Crystal; Method; Remark; Result
film of Ho0.6Al0.4O1.5 on monolayer MoS2; ML-r²SCAN with hybrid band edges; "a learned potential made the glass; this method failed a lab check; 4f levels left out"; CBM of Ho0.6Al0.4O1.5 relative to MoS2 3.22 eV
amorphous Hf0.8In0.2O1.9 on 4H-SiC; ML-r²SCAN with hybrid band edges; "a learned potential made the glass; this method failed a lab check"; CBM of Hf0.8In0.2O1.9 relative to 4H-SiC -0.03 eV
film of Al0.8Ti0.2O1.03In0.11 on GaN; ML-r²SCAN with hybrid band edges; "a learned potential made the glass; this method failed a lab check"; CBM of Al0.8Ti0.2O1.03In0.11 relative to GaN 1.38 eV
amorphous Si0.8Ga0.2O1.63N0.18 on monolayer WSe2; ML-r²SCAN with hybrid band edges; "a learned potential made the glass; this method failed a lab check"; CBM of Si0.8Ga0.2O1.63N0.18 relative to WSe2 1.38 eV
film of Lu0.8Hf0.2O0.97N0.42 on GaN; ML-r²SCAN with hybrid band edges; "a learned potential made the glass; this method failed a lab check"; CBM of Lu0.8Hf0.2O0.97N0.42 relative to GaN 0.98 eV
film of Hf2Sc2O7 on monolayer MoTe2; ML-r²SCAN with hybrid band edges; "a learned potential made the glass; this method failed a lab check"; CBM of Hf2Sc2O7 relative to MoTe2 2.06 eV
film of Ga0.9Ca0.1O1.45 on 4H-SiC; ML-r²SCAN with hybrid band edges; "a learned potential made the glass; this method failed a lab check"; CBM of Ga0.9Ca0.1O1.45 relative to 4H-SiC -0.92 eV
amorphous Al2Sr2O9 on SiGe; ML-r²SCAN with hybrid band edges; "a learned potential made the glass; this method failed a lab check"; CBM of Al2Sr2O9 relative to SiGe 2.21 eV